Estimates, from a fitted model

# ML-estimated fundamental gap [eV]; ML-estimated Debye temperature [kelvins]; ML-estimated highest phonon frequency ω_max [cm-1]; ML-estimated bulk modulus [GPa]; ML-estimated volume per atom [Å³]
RbSr3I2N3 = 2.76 192 970 30.0 27.6
Eu2ZnTi2Se6O = 1.00 222 440 57 22.9
Fe(BrO3)3 = 2.47 266 890 33.0 14.77
CsRuSe1.9S0.1O8 = 2.22 236 990 25.9 16.46
CsGeS3 = 2.93 155 470 13.0 30.2
Cs2Ge3B6Te14 = 1.17 152 710 20.5 29.5
VK(IO4)2 = 2.50 253 920 28.6 15.71
BaKAs = 1.03 183 150 26.0 35.9
K3CoBr5 = 3.34 154 210 14.6 32.3
Zr2Be2Si3N8 = 3.98 752 1000 185 10.33
Cu2HgI3.8Br0.2 = 1.96 120 170 21.2 32.3
RbCaGa5O9 = 4.51 389 830 88 14.07
Hf2N2O = 2.90 403 750 213 12.50
K2Ti2.25Fe0.75O8 = 2.05 421 880 80 14.37
Gd2Sn1.94Ge0.06O7 = 4.97 491 740 195 12.87
Mn0.55Sb0.45Se = 1.05 192 220 33.8 24.3